formula  symmetry  case  theory  remark  defect formation energy at mid-gap [eV]
Ba5Si3O11  P-1  La on Ba's site, in the growth that favours it most  ML-r²SCAN with HSE06 band edges  further charges may be stable  -0.96